At the ML-r²SCAN+rVV10 level, Pm-3n Nb3Pt(110) on Pnma NiSi(011), fit 3 (remark: this method failed a lab check) shows a work of separation of 4.5 J/m². According to ML-r²SCAN+rVV10, a fcc Cu(111)/NaCl-type LiI(100) junction (remark: this method failed a lab check) has a work of separation of 0.5 J/m². According to ML-r²SCAN+rVV10, Fm-3m Pt(111) on Pmn21 Cu2ZnSiS4(010) (remark: this method failed a lab check) has a work of separation of 1.4 J/m². According to ML-r²SCAN+rVV10, a β-BaB₂O₄(112̄0)/orthorhombic YGe₃(001) junction, coincidence cell 3 (remark: this method failed a lab check) has a work of separation of 0.9 J/m². According to ML-r²SCAN+rVV10, a cubic Cs₂PtCl₆(111)/α-SrTa₂O₆(101) junction (remark: this method failed a lab check) has a work of separation of 0.4 J/m². At the ML-r²SCAN+rVV10 level, P63/mmc NiAs(10-10) on P-31m InSiTe3(0001) (remark: this method failed a lab check) shows a work of separation of 0.3 J/m². According to ML-r²SCAN+rVV10, a hexagonal NbN(101̄0)/cubic InP(110) junction (remark: this method failed a lab check) has a work of separation of 0.7 J/m². At the ML-r²SCAN+rVV10 level, a monoclinic Ga₂O₃(100)/cubic PbSe(100) junction (remark: this method failed a lab check) shows a work of separation of 0.5 J/m².